{"formula": "HgH2Cr2O8", "sg": "P21/c", "xc": "ML-DFT (r2SCAN)", "mean electron effective mass [electron masses]": 4}
{"formula": "orthorhombic Ba4PdTaO8", "sg": "Cmmm, orthorhombic", "xc": "ML-DFT (r2SCAN)", "mean electron effective mass [electron masses]": 1.2}
{"formula": "C7F5Br2NO2", "sg": "P-1", "xc": "ML-r2SCAN+rVV10", "mean electron effective mass [electron masses]": 6}
{"formula": "BaTbAgTe3", "sg": "Iba2", "xc": "ML-r2SCAN+rVV10", "mean electron effective mass [electron masses]": 0.5}